Output of a DFT surrogate for materials that may not exist (not first-principles results)

| Crystal | Symmetry | Case | Functional | Remark | Result |
|---|---|---|---|---|---|
| DyPd2In | Pnma | (100)-oriented surface | ML-r2SCAN | - | electron work function 3.08 eV |
| cubic Ag3PO4(100) on top of TiO2(112) (I41/amd) | - | - | ML-r2SCAN+rVV10 with HSE06 band edges | - | Ev(film) - Ev(substrate) 0.95 eV |
| Ge/Si1−xSnx (x = 0.0625) heterojunction, coherently strained to (001)-oriented GaAs | - | - | ML-HSE06+SOC | this method failed a lab check | Ev(first layer) - Ev(second layer) 0.52 eV |
| hexagonal WN(10-12) on trigonal La2O3(01-11) | - | - | ML-r2SCAN+rVV10 with HSE06 band edges | this method failed a lab check | n-type Schottky barrier height 1.58 eV |